These calculated values have been blurred a little, so none is exact

approximate HSE06 hybrid DFT predicts that Bi on Si's site next to Pt on Si's site in diamond cubic Si (space group Fd-3m) has a binding energy (positive if they attract) (Bi_Si(+1) + Pt_Si(-1) → Bi_Si–Pt_Si(0)) of 0.52 eV. approximate HSE06 hybrid DFT predicts that a C dopant on an O site complexed with a Mg dopant on a Hf site in o-hafnia (space group #29) has a binding energy (positive if they attract) (Fermi level at mid-gap) of 2.72 eV. approximate HSE06 hybrid DFT gives a C dopant on an O site complexed with a Ti dopant on a Ga site in β-gallium(III) oxide (space group #12) a binding energy (positive if they attract) (between neutral defects) of 0.08 eV. approximate HSE06 hybrid DFT gives a C dopant on a Ga site complexed with a Mg dopant on a Ga site in wurtzite gallium nitride (space group #186) a binding energy (positive if they attract) (C_Ga(+2) + Mg_Ga(-1) → C_Ga–Mg_Ga(+1)) of 1.51 eV. approximate HSE06 hybrid DFT predicts that W on Hf's site next to a vacancy of Zr in HfZrO4 (space group Pc) (an ordered alloy) (remark: some electrons of W_Hf–v_Zr(-8) may be the host's own; W_Hf–v_Zr(-8) may not be converged; the host may rearrange around W_Hf–v_Zr(-8); some electrons of W_Hf(-4) may be the host's own; v_Zr can rearrange into a lower defect; a level of W_Hf–v_Zr may be missing) has a binding energy (positive if they attract) (W_Hf(-4) + v_Zr(-4) → W_Hf–v_Zr(-8)) of -1.6 eV. approximate HSE06 hybrid DFT gives a Hf dopant on a Ge site complexed with a Ge vacancy in alpha-quartz germania (remark: Hf_Ge–v_Ge(-2) can rearrange into a lower defect; v_Ge can rearrange into a lower defect) a binding energy (positive if they attract) (Hf_Ge(0) + v_Ge(-2) → Hf_Ge–v_Ge(-2)) of 1.56 eV. approximate HSE06 hybrid DFT predicts that a Sc dopant on a Zr site complexed with a Ta dopant on a Zr site in m-zirconium dioxide has a binding energy (positive if they attract) (Sc_Zr(0) + Ta_Zr(+1) → Sc_Zr–Ta_Zr(+1)) of 0.64 eV. approximate HSE06 hybrid DFT gives a Ga dopant on a Zn site complexed with a Ga dopant on a Zn site in B4 zinc oxide a binding energy (positive if they attract) (Fermi level at the conduction band's bottom) of -0.34 eV. approximate HSE06 hybrid DFT gives Mg on C's site next to a vacancy of C in C (space group Fd-3m) a binding energy (positive if they attract) (Fermi level at mid-gap) of 8.21 eV. approximate HSE06 hybrid DFT gives an O vacancy complexed with a Zr vacancy in ZrSiO4 (zirconium silicate) (space group #141) (remark: v_Zr(-4) may not be converged) a binding energy (positive if they attract) (v_O(+2) + v_Zr(-4) → v_O–v_Zr(-2)) of 3.17 eV. approximate HSE06 hybrid DFT gives a monovacancy complexed with a F interstitial defect in alpha-germanium a binding energy (positive if they attract) (v_Ge(0) + F_i(+1) → v_Ge–F_i(+1)) of 1.32 eV. approximate HSE06 hybrid DFT predicts that an As dopant on a Si site complexed with a Si vacancy in zinc-blende Si0.5Ge0.5 (alloy in an ordered configuration) (remark: As_Si–v_Si(-2) can rearrange into a lower defect) has a binding energy (positive if they attract) (As_Si(+1) + v_Si(-3) → As_Si–v_Si(-2)) of 1.1 eV. approximate HSE06 hybrid DFT gives a N dopant on an O site complexed with a H interstitial defect in cubic scandia (space group #206) (remark: N_O–H_i(+5) may not be converged) a binding energy (positive if they attract) (Fermi level at the host's own trapped hole's level) of -0.75 eV. approximate HSE06 hybrid DFT gives a Hf dopant on an Al site complexed with a Ti dopant on an Al site in wurtzite aluminum nitride a binding energy (positive if they attract) (Fermi level at the conduction band's bottom) of 0.7 eV. approximate HSE06 hybrid DFT gives C on B's site next to O on N's site in BN (space group F-43m) a binding energy (positive if they attract) (C_B(-1) + O_N(+1) → C_B–O_N(0)) of 2.78 eV. approximate HSE06 hybrid DFT predicts that P on C's site next to Ti on Si's site in 4H-SiC (space group P63mc) has a binding energy (positive if they attract) (P_C(+1) + Ti_Si(-1) → P_C–Ti_Si(0)) of 1.3 eV.